{"formula": "N impurity in Pt at T = 850 K", "xc": "ML-r2SCAN", "free energy of segregation to grain boundaries [eV]": -0.32}
{"formula": "film of tetragonal NbPd3(112) on hexagonal MoS2(0001)", "xc": "ML-r2SCAN+rVV10", "remark": "this method failed a lab check", "work of separation [J/m²]": 1.27}
{"formula": "Lu2MnBeS5", "sg": "Pc", "case": "(010) slab, from the bulk band edges", "xc": "ML-r2SCAN", "ionization energy [eV]": 5.95}
{"formula": "Ra6Yb3Pa3ZnO19", "sg": "Fm-3m", "xc": "ML-r2SCANh", "predicted band gap [eV]": 2.50}
{"formula": "Cs4In2Ni3P2S13", "sg": "P-1", "xc": "ML-r2SCAN and r2SCAN+rVV10", "static permittivity": 7.5}
{"formula": "KNbO3/K0.5Ag0.5SbO3 on KNbO3(001)", "xc": "an ML model of a dielectric-dependent hybrid + SOC", "remark": "this method failed a lab check", "hole barrier from the first layer into the second [eV]": -0.41}
{"formula": "Sr2PdPt3Sn4", "sg": "P-4m2", "xc": "ML-r2SCAN", "plasma frequency [eV]": 4.62}
{"formula": "InSn2S6", "sg": "P-3", "case": "(20-21) slab", "xc": "ML-r2SCAN+rVV10", "surface energy [J/m2]": 0.28}
{"formula": "Sc12Hf15N28", "sg": "R-3m", "xc": "ML-PBEsol", "energy of formation [eV/atom]": -2.00}
{"formula": "Zn2ScCu", "sg": "F-43m", "xc": "ML-r2SCAN", "energy of formation [eV/atom]": -0.26}
{"formula": "amorphous 90.1ZrO2-9.9La2O3 (mol%)", "xc": "ML-r2SCAN+rVV10", "remark": "a learned potential made the glass", "formation energy [eV/atom]": -3.70}
{"formula": "interface of BiGaO3 with Na0.5K0.5NbO3, (001) orientation, at the in-plane lattice constant of SrTiO3", "xc": "an ML model of a dielectric-dependent hybrid + SOC", "remark": "this method failed a lab check", "electron barrier from the first layer into the second [eV]": -0.87}
{"formula": "Tl2PdF4", "sg": "C2/m", "xc": "ML-HSE06", "electronic permittivity": 3.34}
{"formula": "InSb", "sg": "F-43m", "case": "substitutional Sn on the In site", "xc": "ML-DD-RSH-CAM", "remark": "further charges may be stable", "transition level above valence band (+1/0) [eV]": 0.41}
{"formula": "Cd(0001) in contact with rock salt-type TaN(001)", "xc": "ML-r2SCAN+rVV10", "remark": "this method failed a lab check", "work of separation [J/m²]": 1.36}
{"formula": "a-SiO2/Zr3Mo interface", "xc": "ML-r2SCAN", "remark": "a learned potential made the glass; this method failed a lab check", "effective work function [eV]": 3.61}
{"formula": "P4/nmm SmSF(001) on R-3m Sb(0001)", "xc": "ML-r2SCAN+rVV10", "remark": "this method failed a lab check", "work of separation [J/m²]": 0.38}
{"formula": "tetragonal CuAu(001) on a zinc-blende AlSb(100) substrate, coincidence cell 2", "xc": "ML-r2SCAN+rVV10 with HSE06 band edges", "remark": "this method failed a lab check", "electron barrier [eV]": 1.08}
{"formula": "CrN2", "sg": "P-3m1", "case": "N on the Cr site", "xc": "ML-r2SCAN with HSE06 band edges", "remark": "further charges may be stable", "transition level above valence band (+1/0) [eV]": 0.64}
{"formula": "FeCo4VSi2", "sg": "P4/mmm", "xc": "ML-r2SCAN", "shear modulus [GPa]": 118}
{"formula": "BaSrTe2", "sg": "R-3m", "case": "T/K = 300", "xc": "ML-r2SCAN", "isotopically pure lattice thermal conductivity [W/(m K)]": 5.9}
{"formula": "HgGaSbS", "sg": "Pmn21", "case": "(010) slab", "xc": "ML-r2SCAN+rVV10", "ionization energy [eV]": 4.93}
{"formula": "Ti11S2", "sg": "P-1", "case": "(-113) slab", "xc": "ML-r2SCAN+rVV10", "surface energy [J/m2]": 2.08}
{"formula": "B3F8", "sg": "P21/c", "case": "(11-1) slab", "xc": "ML-r2SCAN", "ionization energy [eV]": 9.76}
{"formula": "Ca6AsP2N", "sg": "P21/c", "xc": "ML-r2SCAN", "energy of formation [eV/atom]": -1.25}
{"formula": "a-Si11Se89", "xc": "an ML model of a learned potential", "density [g/cm³]": 3.75}
{"formula": "Sr4ErZn2RuO10", "sg": "P-3m1", "xc": "ML-r2SCAN", "mean electron mass [m_e]": 8.1}
{"formula": "MnNiBi2Sb2O8", "sg": "P1", "case": "(10-2) slab, from the bulk band edges", "xc": "ML-HSE06", "ionization energy [eV]": 5.14}
{"formula": "Sr3Tm2Si5", "sg": "Immm", "case": "(101) slab", "xc": "ML-r2SCAN", "surface energy [J/m2]": 0.83}
{"formula": "a-As43Ge7S50", "xc": "an ML model of a learned potential", "density [g/cm³]": 3.16}
{"formula": "Ca2Th4P5", "sg": "I4/mmm", "case": "Th_Ca + Ca_Th antisite pair, charge: 0", "xc": "ML-r2SCAN", "energy to exchange two nearby atoms [eV]": 0.09}
{"formula": "BaBeSi", "sg": "P63/mmc", "case": "(10-13) slab", "xc": "ML-r2SCAN", "work function [eV]": 2.39}